ML-DFT-r2SCAN gives Ti6CrGa2 [P-62m] an elastic shear modulus of 60 GPa.
ML-DFT-r2SCAN gives Sr3Zr4Al3Ir6Rh7 [P3m1] an elastic shear modulus of 62 GPa.
ML-r2SCAN+rVV10 predicts that V2OZn2 [I4/mmm] has an elastic shear modulus of 73 GPa.
ML-DFT-r2SCAN gives Sr4O3I2 [C2/m] an elastic shear modulus of 16.5 GPa.
ML-DFT-r2SCAN gives Sn2BiO6 [P42/mnm] an elastic shear modulus of 76 GPa.
ML-DFT-r2SCAN predicts that Ta5AlP2 [I4/mcm] has an elastic shear modulus of 124 GPa.
ML-DFT-r2SCAN predicts that La2Fe3AuGe4 [P-4m2] has an elastic shear modulus of 48.4 GPa.
ML-DFT-r2SCAN gives Ti6AgTeSe13 [P31m] an elastic shear modulus of 13.6 GPa.